Surrogate-model predictions

Fd-3m PrPt2(110) on Fd-3m ZrW2(110) | ML-r2SCAN+rVV10 | work of separation: 4.9 J m-2
hexagonal SrAgP(0001) covered by hexagonal WC(101̄1) | ML-r2SCAN+rVV10 (remark: this method failed a lab check: work of separation) | work of separation: 2.21 J m-2
Pnma IrGe(011) on Pm-3m TbHg(100) | ML-r2SCAN+rVV10 | work of separation: 3.52 J m-2
Pm-3m PrB6(111) on Fd-3m Fe3O4(111) | ML-r2SCAN+rVV10 | work of separation: 2.52 J m-2
orthorhombic Ti₂Se(010) covered by cubic ScAl₃(110) | ML-r2SCAN+rVV10 | work of separation: 2.28 J m-2
trigonal CaMg₂As₂(0001) covered by cubic GaP(110) | ML-r2SCAN+rVV10 | work of separation: 0.78 J m-2
tetragonal AlGaAs₂(001) [zincblende (100)] covered by cubic CdS(110) | ML-r2SCAN+rVV10 | work of separation: 0.72 J m-2
hexagonal CaAgAs(101̄0) covered by cubic Ni(111) | ML-r2SCAN+rVV10 (remark: this method failed a lab check: work of separation) | work of separation: 2.61 J m-2
hexagonal Re(101̄1) covered by hexagonal Ti₃Se₄(101̄0) | ML-r2SCAN+rVV10 | work of separation: 2.24 J m-2
Ni(111)/SrO-terminated cubic perovskite-structured SrTiO₃(001) | ML-r2SCAN+rVV10 (remark: this method failed a lab check: a work of adhesion's change between two substrates) | work of separation: 1.09 J m-2
rhombohedral InSe(0001) covered by monoclinic Ir₄Si₅(001) | ML-r2SCAN+rVV10 (remark: this method failed a lab check: work of separation) | work of separation: 0.59 J m-2
Pm-3m ZrRh3(111) on P63mc CdBr2(0001) [4H polytype] | ML-r2SCAN+rVV10 (remark: this method failed a lab check: work of separation) | work of separation: 0.59 J m-2